Machine-learning estimates, not calculations

ML-predicted DFT-HSE06 run on β-Ga2O3 (space group C2/m), Cu on Ga's site next to Zr on Ga's site (remark: shallow levels aren't counted) finished: transition level above valence band (+1/0) = 1.3 eV
ML-predicted DFT-HSE06 run on HfZrO4 (space group Pc), Ga on Hf's site next to I on O's site, an ordered alloy (remark: shallow levels aren't counted) finished: transition level above valence band (0/-2) = 4.96 eV
ML-estimated DFT-HSE06 run on 4H-SiC, O(C)–Sn(C) pair (remark: shallow levels aren't counted) finished: transition level above valence band (+2/0) = 1.84 eV
ML-DFT-HSE06 run on wurtzite GaN (space group P63mc), Be(i)–Li(i) pair (remark: shallow levels aren't counted) finished: transition level above valence band (+3/+1) = 2.88 eV